The following values are all machine-learning estimates of the named functional's results, rather than calculations or measurements. Some random noise has been added.

In this work, the binding energy (neutral pair from neutral constituents, energy released on pairing) for interstitial Ag adjacent to interstitial H (Ag_{i}–H_{i}) in 2H-tungsten(IV) selenide at the surrogate DFT-HSE06 level is about 0.7 eV.
The surrogate DFT-HSE06 prediction for the complex binding energy (energy cost of separating the pair) for neutral pair from neutral constituents of the As–P complex (As_{N}–P_{N}) in boron nitride (BN) (F-43m) is 1.2 eV.
Q: What is the surrogate DFT-HSE06 pairing energy (neutral pair from neutral constituents, > 0 is attractive) for a pair made of a substitutional scandium impurity at the molybdenum site and a substitutional tellurium impurity at the sulfur site (ScMo–TeS) in molybdenite (MoS<sub>2</sub>) (P6<sub>3</sub>/mmc)? A: 0.1 eV.
In the case of a vacancy of S next to La on Mo's site in 2H-MoS2 (P63/mmc), the complex binding energy (isolated defects minus complex) for neutral defects from surrogate DFT-HSE06 is about 2.7 eV.
Turning to the Auᵢ–C_O complex in wurtzite ZnO, the surrogate DFT-HSE06 binding energy for neutral pair from neutral constituents (positive means attraction) amounts to about 1.62 eV.
Using surrogate DFT-HSE06, we find that the pairing energy (> 0 is attractive) for neutral defects for a complex of an interstitial Ni atom and an interstitial vanadium atom in InP is 1.0 eV.
For the Eb (energy cost of separating the pair) for neutral defects for a vacancy of La next to Ni on La's site in rhombohedral LaAlO3 (R-3c), the surrogate DFT-HSE06 value is -0.1 eV.
Method: surrogate DFT-HSE06; property: binding energy (positive if they attract) (between neutral defects); structure: As on Cd's site next to Bi on Cd's site in zinc-blende CdTe (F-43m); value: 0.6 eV.
Our surrogate DFT-HSE06 estimate of the binding energy (positive if they attract) (between neutral defects) for the Hf_i–Nb_Al complex in wurtzite aluminum nitride (#186) is -0.1 eV.
Here the pair stabilization energy (energy saved by combining two neutral defects into a neutral complex) for a pair of adjacent defects in monolayer molybdenum disulfide comprising an adsorbed Ru atom and the C_S substitutional defect is given by surrogate DFT-HSE06 as 2.7 eV.
What does surrogate DFT-HSE06 give for the binding energy (positive if they attract) (between neutral defects) of the complex formed by an O vacancy and the Sc interstitial in zircon-type ZrSiO₄? about 2.4 eV.
Here the binding energy (> 0 is attractive) for neutral pair from neutral constituents for the (Mnᵢ + Bi_La) complex in rhombohedral perovskite LaAlO₃ is given by surrogate DFT-HSE06 as 1.62 eV.
Result for an added Ta atom on top of the layer and an adsorbed Cr atom on neighbouring sites in monolayer tungsten diselenide, surrogate DFT-HSE06 level, binding energy (drop in energy from two distant neutral defects to one neutral pair): 2.1 eV.
The surrogate DFT-HSE06 prediction for the complex binding energy (neutral defects, energy released on pairing) of the Sc_i–Ba_Zr pair in ZrSiO4 (I4_1/amd, no. 141) is 7.5 eV.
